Properties predicted by machine learning for possibly hypothetical materials (not calculations).

With an ML model of a dielectric-dependent hybrid with spin–orbit coupling, we obtain for a NaNbO3/AgTaO3 heterostructure grown on SrTiO3(001) (remark: this method failed a lab check) a valence-band offset (first layer minus the second layer) of -0.70 eV.

With an ML model of a dielectric-dependent hybrid with spin–orbit coupling, we obtain for an AgNbO3/K0.5Na0.5Ta0.5Nb0.5O3 heterostructure grown on KTaO3(001) (remark: this method failed a lab check) a valence-band offset (first layer minus the second layer) of 0.74 eV.